{"formula": "film of Ru(0001) on trigonal boria-type B2O3(01−11)", "xc": "ML-r2SCAN+rVV10 with HSE06 band edges", "n-type Schottky barrier [eV]": 3.4}